CdMoF6 in R-3 was studied in ML-r2SCAN+U, where its effective mass of holes in the a–b plane equals 12.5 m_0. NaLuCr2O8 in No. 164 was studied in ML-r2SCAN, where its effective mass of holes in the a–b plane equals 2.30 m_0. Nd3MnInS7 in No. 118 was studied in ML-r2SCAN, where its effective mass of holes in the a–b plane equals 3.09 m_0. KGeInCl6 in No. 163 was studied in ML-r2SCAN+rVV10, where its effective mass of holes in the a–b plane equals 16.5 m_0. Within ML-r2SCAN+rVV10, TlPbBr2Cl in I4/mcm is found to have an effective mass of holes in the a–b plane of 0.49 m_0. Within ML-r2SCAN, MgTiN2 in No. 166 is found to have an effective mass of holes in the a–b plane of 0.38 m_0. Rb2CaCl4 in I4/mmm was studied in ML-r2SCAN+rVV10, where its effective mass of holes in the a–b plane equals 5.3 m_0. Y3LuAl2O9 in No. 164 was studied in ML-r2SCAN+U, where its effective mass of holes in the a–b plane equals 1.83 m_0. Ca2EuCu2NbO8 in No. 140 was studied in ML-r2SCAN, where its effective mass of holes in the a–b plane equals 1.03 m_0. GdVN4 in No. 141 was studied in ML-r2SCAN+U, where its effective mass of holes in the a–b plane equals 1.04 m_0. Within ML-r2SCAN+rVV10, Cs3NaMo2Se8 in No. 164 is found to have an effective mass of holes in the a–b plane of 1.28 m_0. Within ML-r2SCAN+rVV10, strontium indium sulfide in No. 87 is found to have an effective mass of holes in the a–b plane of 1.71 m_0. RbTlH2Cl4 in No. 97 was studied in ML-r2SCAN, where its effective mass of holes in the a–b plane equals 0.97 m_0. bismuth selenoiodide in No. 156 was studied in ML-r2SCAN+rVV10, where its effective mass of holes in the a–b plane equals 1.11 m_0. MoCaO4 in No. 141 was studied in ML-r2SCAN+U, where its effective mass of holes in the a–b plane equals 4.6 m_0. Cs2Ac2Sn3O10 in No. 139 was studied in ML-r2SCAN, where its effective mass of holes in the a–b plane equals 2.63 m_0.